Rough figures, taken from calculations and perturbed at random

formula	space group	system	functional	remark	result
polar orthorhombic HfO2	Pca21	La substituting for Hf adjacent to C substituting for O (LaHf–CO)	approximate HSE06 hybrid DFT	-	binding energy (positive if they attract) (C_O(0) + La_Hf(-1) → C_O–La_Hf(-1)) 0.24 eV
β-Si3N4	P63/m	P on Si's site next to a vacancy of N	approximate HSE06 hybrid DFT	P_Si–v_N can rearrange into a lower defect	transition level below conduction band (+2/0) 4.27 eV
theta-Al2O3	-	Si substituting for Al adjacent to Hf substituting for Al (SiAl–HfAl)	approximate HSE06 hybrid DFT	-	binding energy (positive if they attract) (between neutral defects) 1.62 eV
4H-SiC	-	Si vacancy defect adjacent to vanadium substituting for Si	approximate HSE06 hybrid DFT	vanadium_Si–v_Si(-4) may not be converged; vanadium_Si–v_Si can rearrange into a lower defect	transition level above valence band (-3/-4) 2.95 eV
Ge	-	substitutional Bi impurity adjacent to a substitutional Bi impurity (BiGe–BiGe)	approximate HSE06 hybrid DFT	-	binding energy (positive if they attract) (Bi_Ge(+1) + Bi_Ge(+1) → Bi_Ge–Bi_Ge(+2)) -0.45 eV
bixbyite In2O3	Ia-3	Sn on In's site next to Zn on In's site	approximate HSE06 hybrid DFT	-	transition level above valence band (+1/0) 0.55 eV
m-ZrO2	-	Nb substituting for Zr adjacent to Cl substituting for O (NbZr–ClO)	approximate HSE06 hybrid DFT	-	binding energy (positive if they attract) (Cl_O(+1) + Nb_Zr(-1) → Cl_O–Nb_Zr(0)) 0.61 eV
diamond cubic Si	Fd-3m	Zn on Si's site next to a vacancy of Si	approximate HSE06 hybrid DFT	-	transition level below conduction band (0/-1) 0.31 eV
GaAs	-	interstitial H adjacent to interstitial H (H_i–H_i)	approximate HSE06 hybrid DFT	-	binding energy (positive if they attract) (Fermi level at the conduction band's bottom) 1.13 eV
wurtzite AlN	P63mc	Be on Al's site next to C on N's site	approximate HSE06 hybrid DFT	-	transition level above valence band (0/-1) 1.74 eV
GeO2	P3121	H hopping between interstitial positions, α-quartz, singly positive	approximate r2SCAN meta-GGA	-	migration barrier (in all three dimensions) 0.4 eV
α-quartz SiO2	P3221	Al on Si's site next to interstitial F	approximate HSE06 hybrid DFT	Al_Si–F_i can rearrange into a lower defect; F_i can rearrange into a lower defect	binding energy (positive if they attract) (Fermi level at the conduction band's bottom) -1 eV
GaN	-	Sc substituting for Ga adjacent to As substituting for N (ScGa–AsN)	approximate HSE06 hybrid DFT	-	binding energy (positive if they attract) (As_N(+1) + Sc_Ga(0) → As_N–Sc_Ga(+1)) -0.18 eV
InGaZnO4	P2/m	N hopping between interstitial positions, ordered crystalline, singly negative	approximate HSE06 hybrid DFT	-	migration barrier (along [0 1 0]) 1.89 eV
HfZrO4	Pc	Ga on Hf's site next to Y on Hf's site, an ordered alloy	approximate HSE06 hybrid DFT	the host may rearrange around Ga_Hf–Y_Hf(0)	transition level above valence band (0/-1) 1.74 eV
HfSiO4	I41/amd	N on O's site next to P on Si's site	approximate HSE06 hybrid DFT	N_O–P_Si(+6) may not be converged; the host may rearrange around N_O–P_Si(+6); N_O(+5) may not be converged; the host may rearrange around N_O(+5)	binding energy (positive if they attract) (N_O(+5) + P_Si(+1) → N_O–P_Si(+6)) -1.33 eV
A-La2O3	-	Sr substituting for La adjacent to Hf substituting for La (SrLa–HfLa)	approximate HSE06 hybrid DFT	-	transition level above valence band (+1/0) 0.51 eV